Estimated by a model fitted to DFT

Crystal  Theory  Remark  Work of separation [J m-2]
V (110) [Im-3m] on top of InGaP2 (100) [P-4m2] [zincblende (110)]  ML-predicted r²SCAN+rVV10  this method failed a lab check: work of separation  3.11
TaSe3 (10-1) [P2_1/m] on top of CuBr (111)A [F-43m]  ML-predicted r²SCAN+rVV10  this method failed a lab check: work of separation  0.35
Sb (0001) [R-3m] on top of TiSi2 (001) [Fddd]  ML-predicted r²SCAN+rVV10  -  1
Pm-3m ZrIr3(111) on P63/mmc Ti3Al(0001)  ML-predicted r²SCAN+rVV10  -  5.66
Na (100) [Im-3m] on top of IrAs3 (100) [Im-3]  ML-predicted r²SCAN+rVV10  this method failed a lab check: work of separation  1.53
AgInO2 (01-12) [R-3m] on top of GeTe (100) [Fm-3m]  ML-predicted r²SCAN+rVV10  -  0.83
Zr (0001)/Hf-terminated SrHfO3 (010) (orthorhombic perovskite structure)  ML-predicted r²SCAN+rVV10  this method failed a lab check: a work of adhesion's change between two substrates  2
Cu2CdSiTe4 (001) [I-42m] on top of NaCl (100) [Fm-3m]  ML-predicted r²SCAN+rVV10  -  0.23
PbS (110) [Fm-3m] on top of PrOBr (001) [P4/nmm]  ML-predicted r²SCAN+rVV10  -  0.32
SrGd2O4 (001) [Pnma] on top of K2SnCl6 (110) [Fm-3m]  ML-predicted r²SCAN+rVV10  -  0.61
TlSbTe2 (0001) [R-3m] on top of AgScSe2 (10-10) [P-3m1]  ML-predicted r²SCAN+rVV10  -  0.35
Fm-3m PrH2(110) on Cmc21 Cs2Se3(010)  ML-predicted r²SCAN+rVV10  this method failed a lab check: work of separation  0.88